Task: estimate the ML-r2SCAN+rVV10 result for α-MoB-type WB(112) with a Ni(111) overlayer (remark: this method failed a lab check).
Answer: work of separation 4.52 J/m²

Task: estimate the ML-r2SCAN+rVV10 result for W5Si3-type W5Si3(101) with a Sn(100) overlayer (remark: this method failed a lab check).
Answer: work of separation 2.25 J/m²

Q: What does ML-r2SCAN+rVV10 give for spinel-type ZnGa2O4(001) with a Zn(0001) overlayer (remark: this method failed a lab check)?
A: The work of separation is 0.80 J/m².

Task: estimate the ML-r2SCAN+rVV10 result for delafossite-type PtCoO2(11−20) with a Pb(001) overlayer (remark: this method failed a lab check).
Answer: work of separation 1.54 J/m²

Q: What does ML-r2SCAN+rVV10 give for Pt3Sn(111) on Ta2Si(112) (CuAl2 structure) (remark: this method failed a lab check)?
A: The work of separation is 4.11 J/m².

Q: What does ML-r2SCAN+rVV10 give for bismite-type Bi2O3(−101) with a Pd(111) overlayer (remark: this method failed a lab check)?
A: The work of separation is 1.14 J/m².

Q: What does ML-r2SCAN+rVV10 give for Li-terminated γ-LiAlO2-type LiAlO2(101) with a Tl(0001) overlayer (remark: this method failed a lab check)?
A: The work of separation is 0.39 J/m².

Q: What does ML-r2SCAN+rVV10 give for Rh(111) on RuB2(110) (ruthenium diboride structure) (remark: this method failed a lab check)?
A: The work of separation is 4.66 J/m².